Throughout this document, values are a machine-learned model's estimates of what the named functional would produce, not calculations or measurements. Some random noise has been added.

Property: segregation energy (best interface site versus semiconductor bulk, negative values favour pile-up); system: a substitutional Sn atom placed at the YRh (relaxed from COD 2310893)-on-Si(111) interface (remark: an idealized interface); estimated r2SCAN value: -0.65 eV.
According to estimated r2SCAN, the interface segregation energy (referenced to the dopant inside the semiconductor, negative if the best interface site attracts it) for the Mg_Si substitutional defect where Sc5Si3 meets SiGe(001) (remark: an idealized interface) equals -1.9 eV.
Using estimated r2SCAN, we find that the segregation energy for a single Fe interstitial at the interface between Au3Zn (relaxed from COD 1510522) and Si(111) (remark: an idealized interface) is -1.3 eV.
The segregation energy (negative when the best interface site is more stable than a site inside the semiconductor) for the Ta2Si/SiGe(001) heterointerface hosting a single In atom replacing Si (remark: an idealized interface), according to estimated r2SCAN, is -0.02 eV.
The estimated r2SCAN data give the segregation energy (negative when the best interface site is more stable than a site inside the semiconductor) for an interstitial Li atom at the interface that SiGe(110) forms with LaZn (relaxed from COD 9008827) (remark: an idealized interface) as about -0.8 eV.
For a system consisting of Mg at a site normally held by Ge at the buried interface of TaGe2-covered Ge(111) (remark: an idealized interface), the estimated r2SCAN bulk-to-interface transfer energy (dopant energy at the best interface site minus that in the semiconductor) is -2.0 eV.
For the segregation energy (final minus initial energy as the dopant leaves the semiconductor interior for the best interface site) for Be substituting for Ge where Sc3Si5 (AlB2 type with ordered vacancies) meets Ge(001) (remark: an idealized interface), the estimated r2SCAN value is -1.3 eV.
Estimated bulk-to-interface segregation energy for the S_i defect at the Pt/Si(001) interface (remark: an idealized interface) (estimated r2SCAN): -2.24 eV.
For the Hf interstitial at the Ge(001) face beneath a layer of YSb (remark: an idealized interface), the estimated r2SCAN bulk-to-interface segregation energy is about -1.56 eV.
The estimated r2SCAN value of the interfacial segregation energy for an interstitial Ni atom in the interfacial region of Re/Si(111) (remark: an idealized interface) is about -2.2 eV.
At the estimated r2SCAN level, the segregation energy (best interface site versus semiconductor bulk, negative values favour pile-up) for one S atom in an interstitial position at the interface of Sc5Si3 on Ge(001) (remark: an idealized interface) is -4.6 eV.
Method: estimated r2SCAN; property: interface segregation energy (referenced to the dopant inside the semiconductor, negative if the best interface site attracts it); structure: Sn at a site normally held by Si at the interface that SiGe(110) forms with Sc3Si5 (remark: an idealized interface); value: about -0.5 eV.
The interfacial segregation energy obtained with estimated r2SCAN for a substitutional Sn atom at the interface between amorphous Y0.8Al0.2O1.5 and Si(001) (remark: an idealized interface; a learned potential made the glass) is -0.2 eV.
